Output of a DFT surrogate for known or invented materials

Q: What does ML-DFT (r2SCAN) give for the (001) facet of MgTaZr₄N₆ (P4/mmm, No. 123)?
A: The γ_surf is 1.44 J/m^2.

Task: estimate the ML-r2SCAN+rVV10 result for Al2V2S5 (R-3m) (at 300 K).
Answer: lattice thermal conductivity κ_pure of isotopically pure material 20.0 W/m·K